Surrogate-model predictions for real and hypothetical materials (not first-principles results).

Crystal  Symmetry  Theory  Static dielectric constant
Pb5ZrTi4O15  P4  ML-r²SCAN and HSE06  66
La2Mo2O9  P-1  ML-r²SCANh  20
lanthanum scandium oxide (LaScO3)  Pnma  ML-DFT (r2SCAN)  29
Ba2Ga6GeO12  R-3c  ML-DFT (r2SCAN)  16
MnO18Ti5Y4  C222_1  ML-r²SCAN+U, with HSE06's ε∞  41
Hf3S5Se  Pmn2_1  ML-r²SCAN+rVV10  27
NaNiO4V  Cmcm  ML-DFT (r2SCAN)  10
Al2MgO5Sr  P2_1/c  ML-DFT (r2SCAN)  10
AlCdLiP2  I2_12_12_1  ML-DFT (r2SCAN)  13
Ga2MgTe4  I-42m  ML-DFT (r2SCAN)  11
SbAs3Te6  P21/m  ML-r²SCAN and r²SCAN+rVV10  72
Ag2Cr4NbO12Sb  R3  ML-r²SCAN+U and HSE06  15
Ir3S10SbSi2  P1  ML-r²SCAN and r²SCAN+rVV10  14
AgTe4ThY  P2_1/m  ML-DFT (r2SCAN)  19
W2O3S  P-6m2  ML-r²SCAN and r²SCAN+rVV10  11
K6OS6Ti2  P2_1/c  ML-DFT (r2SCAN)  7
LiH2C5O4  P-1  ML-DFT (r2SCAN)  4.2
Li3CeThBi2TeSe4  C2/m  ML-DFT (r2SCAN)  24
caesium orthovanadate (Cs3VO4)  Pnma  ML-DFT (r2SCAN)  9
Cs3Ac2ScZn3S9  P21212  ML-DFT (r2SCAN)  11
Mg8Be7Ga2W14N30  R3  ML-DFT (r2SCAN)  20
scandium(III) carbonate (Sc2(CO3)3)  R32  ML-r²SCANh  8
C4H4MgN4O6  Pmna  ML-r²SCAN+rVV10 and HSE06  4.1
Mo2O12S3  R-3  ML-r²SCAN+U and HSE06  7
BaCuS3Sc  Cmcm  ML-r²SCAN+U and PBEsol+U  18
Ga3Lu2O9Y  P1  ML-r²SCAN+U, with HSE06's ε∞  16
CaF4Mg  I4_1/amd  ML-r²SCAN+rVV10  7
TlBi7Ga16O36  Pm  ML-DFT (r2SCAN)  23
GeN2  Pa-3  ML-DFT (r2SCAN)  15
Mo3Se13Si2  P-1  ML-r²SCAN+U  9
Ge3Hf3S4Se8Sn3  Pnma  ML-r²SCAN+rVV10 and PBEsol+U  24
K2Mo2O7  C2/m  ML-DFT (r2SCAN)  6.4